Throughout this document, values are a machine-learned model's estimates of what the named functional would produce, not calculations or measurements. Some random noise has been added.

In the ML-HSE06 description of a complex of one Ru atom in place of a host Si atom and substitutional Be on the Ge site at nearest-neighbour separation in SiGe (F-43m), the neutral-state binding energy is about 0.6 eV.
Note on the first-neighbour pair formed by an interstitial Ta atom and Na substituting for Si in SiGe: defect-pair binding energy (all species neutral, positive for attraction) with ML-HSE06 is 2.3 eV.
With ML-HSE06, the total binding energy (energy released on assembling the neutral cluster from isolated neutral defects) for a monovacancy with one Te and two In substituted in its first shell in germanium is 4.22 eV.
Within ML-HSE06, the neutral-pair binding energy (positive when the pair is more stable than its separate neutral parts) for one B atom in an interstitial position next to one Zr atom in an interstitial position in SiGe, ordered as zinc blende (the real alloy is random) comes to about 1.99 eV.
If you need the total association energy (energy released when the vacancy and all dopants come together, all species neutral) for a vacancy decorated with two Mg and one Al on adjacent substitutional sites in Si (Fd-3m), ML-HSE06 gives about 4.7 eV.
